Estimated by a model fitted to DFT

surrogate r2SCAN+rVV10 run on Pm-3m FeRh(110) on P4/mbm Mo3B2(201) finished: work of separation = 4.7 J/m²
surrogate r2SCAN+rVV10 run on tetragonal MgF₂(100) on a rhombohedral LaAlO₃(112̄0) substrate finished: work of separation = 1.7 J/m²
surrogate r2SCAN+rVV10 run on rhombohedral RbLaO₂(0001) on a cubic Ag₂MoO₄(111) substrate finished: work of separation = 0.5 J/m²
surrogate r2SCAN+rVV10 run on chalcopyrite-type ZnSnSb₂(101) on a monoclinic V₂O₅(001) substrate finished: work of separation = 0.8 J/m²
surrogate r2SCAN+rVV10 run on I4/mmm Pt2Si(100) on Pmmn RuB2(001) finished: work of separation = 3.6 J/m²
surrogate r2SCAN+rVV10 run on monoclinic TiO(201̄) on a rhombohedral CuGaO₂(011̄2) substrate (remark: this method failed a lab check: work of separation) finished: work of separation = 2.1 J/m²
surrogate r2SCAN+rVV10 run on Al(111) bonded to Zr-terminated 211 MAX-structured Zr₂SnC(0001) (remark: this method has passed no lab check, and failed one on pairs that react) finished: work of separation = 3.6 J/m²
surrogate r2SCAN+rVV10 run on L12 ScRh₃(111) on a hexagonal NbSi₂(0001) substrate finished: work of separation = 4.8 J/m²
surrogate r2SCAN+rVV10 run on P-3m1 TiTe2(0001) on P63/mmc Pm(0001) finished: work of separation = 2.2 J/m²
surrogate r2SCAN+rVV10 run on monoclinic Y₂Si₂O₇(010) on a zinc-blende AgI(110) substrate finished: work of separation = 0.8 J/m²
surrogate r2SCAN+rVV10 run on cubic TiW(100) [bcc (100)] on a tetragonal BaTiO₃(100) substrate (remark: this method failed a lab check: work of separation) finished: work of separation = 2.9 J/m²
surrogate r2SCAN+rVV10 run on tetragonal TiAl(101) on a bcc Cs(110) substrate finished: work of separation = 0.7 J/m²
surrogate r2SCAN+rVV10 run on P4/mmm TiAl(101) on F-43m InAs(111)A (remark: this method failed a lab check: work of separation) finished: work of separation = 1.9 J/m²
surrogate r2SCAN+rVV10 run on TaN(101̄1) [P6̄2m] on a tetragonal TlAlF₄(001) substrate (remark: this method failed a lab check: work of separation) finished: work of separation = 0.5 J/m²
surrogate r2SCAN+rVV10 run on monoclinic Ni₅Ge₃(110) on an orthorhombic Pd₂B(101) substrate finished: work of separation = 2.9 J/m²
surrogate r2SCAN+rVV10 run on δ-TaNi₃(010) on an orthorhombic MgB₄(101) substrate (remark: this method failed a lab check: work of separation) finished: work of separation = 4.1 J/m²
surrogate r2SCAN+rVV10 run on I-4 Cu2ZnGeTe4(100) on I-42d MgSiAs2(101) finished: work of separation = 1 J/m²
surrogate r2SCAN+rVV10 run on Pa-3 PdAs2(110) on Pnma SrZrO3(001) (remark: this method failed a lab check: work of separation) finished: work of separation = 1.1 J/m²
surrogate r2SCAN+rVV10 run on P4/nmm ThOS(001) on Pbcn Rh2S3(010) finished: work of separation = 0.6 J/m²
surrogate r2SCAN+rVV10 run on tetragonal Mo₂B(001) on a cubic MgS(100) substrate (remark: this method failed a lab check: work of separation) finished: work of separation = 2 J/m²
surrogate r2SCAN+rVV10 run on P-Ti₃AlC(100) on an orthorhombic TlF(100) substrate (remark: this method failed a lab check: work of separation) finished: work of separation = 0.6 J/m²
surrogate r2SCAN+rVV10 run on tetragonal Hf₂Si(001) on a cubic TiN(100) substrate finished: work of separation = 3.4 J/m²
surrogate r2SCAN+rVV10 run on 413 MAX phase AlTi₄N₃(0001) on a cubic TbHg(111) substrate finished: work of separation = 3.1 J/m²
surrogate r2SCAN+rVV10 run on Cu(111) on GeO2(101) (rutile structure) (remark: this method failed a lab check: a work of adhesion's change between two substrates) finished: work of separation = 1.6 J/m²